README: all listed values are machine-learned estimates of what the stated method would give and should not be cited as calculations or measurements. Some random noise has been added.

The surrogate hybrid DFT (HSE06) data give the Eb for neutral defects (energy released on pairing) for a defect pair of In at the Zr position and Zn at the Zr position in zircon-type ZrSiO4 as -0.4 eV.
For reference, the surrogate hybrid DFT (HSE06) association energy (neutral pair from neutral constituents, > 0 is attractive) for the Cl-Bi pair (Cl_O–Bi_Ge) in α-quartz germanium(IV) oxide (P3_121, no. 152) is 2.5 eV.
We consider a nearest-neighbor Al_i–Sb_B pair in c-boron nitride, for which the surrogate hybrid DFT (HSE06) Eb (neutral pair from neutral constituents, > 0 is attractive) is -0.66 eV.
With surrogate hybrid DFT (HSE06), the Eb (neutral defects, positive means attraction) for interstitial N next to interstitial Sc in rutile GeO2 (P42/mnm) is 3.8 eV.
The binding energy of the complex (energy released on pairing) for neutral defects obtained with surrogate hybrid DFT (HSE06) for N on O's site next to interstitial Ag in HfZrO4 (Pc, an ordered alloy) is 3.7 eV.
The surrogate hybrid DFT (HSE06) pair binding energy for neutral pair from neutral constituents (energy released on pairing) for a Co interstitial neighboring an In dopant on a Zr site in ordered Hf$_{0.5}$Zr$_{0.5}$O$_{2}$ (No. 7, an ordered alloy) is 4.51 eV.
[surrogate hybrid DFT (HSE06)] The binding energy (positive if they attract) (between neutral defects) for La-site vanadium complexed with Co at an interstitial site in A-La2O3 is 2.0 eV.
As for the Si_Se–Ni_W complex in 2H-tungsten diselenide (#194), the binding energy (positive if they attract) (between neutral defects) with surrogate hybrid DFT (HSE06) comes out at 1.8 eV.
Going by surrogate hybrid DFT (HSE06), the association energy (neutral pair from neutral constituents, > 0 is attractive) for an O vacancy defect next to a Be-for-La substitution (Vac_O–Be_La) in hexagonal La2O3 (P-3m1, trigonal) should be 3.76 eV.
[surrogate hybrid DFT (HSE06)] The E_bind (positive = bound) for neutral defects for the W-C pair (Wᵢ–C_As) in cubic BAs is 2.4 eV.
Modelling Te on Sb's site next to interstitial Zn in zinc-blende GaSb (F-43m) with surrogate hybrid DFT (HSE06), one finds that the association energy (energy released on pairing) for neutral pair from neutral constituents is about 0.5 eV.
The surrogate hybrid DFT (HSE06) data give the complex binding energy (> 0 is attractive) for neutral pair from neutral constituents for a missing As atom neighboring Mg replacing Ga (v_As–Mg_Ga) in CuAu-I ordered In0.5Ga0.5As (ordered alloy structure) as about 1.5 eV.
The binding energy Eb (energy cost of separating the pair) for neutral defects obtained with surrogate hybrid DFT (HSE06) for a complex of a vacant selenium site and a manganese interstitial defect in zinc-blende ZnSe is about 1.93 eV.
The E<sub>b</sub> (neutral pair from neutral constituents, > 0 is attractive) that surrogate hybrid DFT (HSE06) assigns to a pair made of Ga substituting for Zn and Cl substituting for S in zinc blende ZnS is 0.28 eV.
